Estimated by a model fitted to DFT

{"formula": "TaAs2(20-1) grown on LiPd(10-10)", "xc": "ML-predicted r2SCAN+rVV10", "work of separation [J/m²]": 2.7}
{"formula": "Be(0001) grown on PdF4(110)", "xc": "ML-predicted r2SCAN+rVV10", "remark": "this method failed a lab check: work of separation", "work of separation [J/m²]": 5.4}
{"formula": "HfTe2(0001) grown on TaAs(103)", "xc": "ML-predicted r2SCAN+rVV10", "work of separation [J/m²]": 0.4}
{"formula": "ZnO(11-20) grown on Rb2S3(010)", "xc": "ML-predicted r2SCAN+rVV10", "work of separation [J/m²]": 0.8}